BaPtAl (Pnma) / ML-r2SCAN / elastic anisotropy (universal index) 1.1
Ti2Pd3Si2 (Pbam) / ML-r2SCAN / elastic anisotropy (universal index) 0.3
C10H9BrO3 (P-1) / ML-r²SCAN+rVV10 / elastic anisotropy (universal index) 5
InSr2Se4 (P-1) / ML-r²SCAN+rVV10 / elastic anisotropy (universal index) 0.8